Estimated by a model fitted to DFT

{"formula": "kagome CoSn (0001) grown on rutile IrO2 (101)", "xc": "ML-r2SCAN+rVV10", "ideal work of separation (W_sep) [J/m^2]": 3.02}
{"formula": "tetragonal Ba3SiO5 (112) grown on monoclinic InTaO4 (110)", "xc": "ML-r2SCAN+rVV10", "ideal work of separation (W_sep) [J/m^2]": 1.16}
{"formula": "hexagonal HfB2 (10-11) grown on orthorhombic Rh2S3 (001)", "xc": "ML-r2SCAN+rVV10", "remark": "this method failed a lab check: work of separation", "ideal work of separation (W_sep) [J/m^2]": 2.66}
{"formula": "P63/mmc Cr2AlC(0001) on Fm-3m YSb(100)", "xc": "ML-r2SCAN+rVV10", "ideal work of separation (W_sep) [J/m^2]": 2.66}
{"formula": "Pt3Sn(111) on BeO(10−10) (wurtzite structure)", "xc": "ML-r2SCAN+rVV10", "remark": "this method failed a lab check: a work of adhesion's change between two substrates", "separation work [J/m^2]": 0.56}
{"formula": "body-centered tetragonal In (110) grown on orthorhombic HfSi2 (001)", "xc": "ML-r2SCAN+rVV10", "ideal work of separation (W_sep) [J/m^2]": 1.45}
{"formula": "hexagonal NbN (10-10) grown on cubic BaZrO3 (100)", "xc": "ML-r2SCAN+rVV10", "remark": "this method failed a lab check: work of separation", "ideal work of separation (W_sep) [J/m^2]": 1.78}
{"formula": "orthorhombic SrBi2Ta2O9 (100) grown on rhombohedral La4Ti3O12 (10-14)", "xc": "ML-r2SCAN+rVV10", "ideal work of separation (W_sep) [J/m^2]": 1.75}
{"formula": "WC-type MoP (0001) grown on rhombohedral Ge4As2Te7 (0001)", "xc": "ML-r2SCAN+rVV10", "remark": "this method failed a lab check: work of separation", "ideal work of separation (W_sep) [J/m^2]": 2.24}
{"formula": "C2/m CuAl(11-2) on R-3c NdAlO3(10-14)", "xc": "ML-r2SCAN+rVV10", "remark": "this method failed a lab check: work of separation", "ideal work of separation (W_sep) [J/m^2]": 1.42}
{"formula": "C15 LuIr2 (100) grown on tetragonal BiOBr (001)", "xc": "ML-r2SCAN+rVV10", "remark": "this method failed a lab check: work of separation", "ideal work of separation (W_sep) [J/m^2]": 0.75}
{"formula": "orthorhombic PtGe2 (010) grown on cubic BaSe (100)", "xc": "ML-r2SCAN+rVV10", "remark": "this method failed a lab check: work of separation", "ideal work of separation (W_sep) [J/m^2]": 0.59}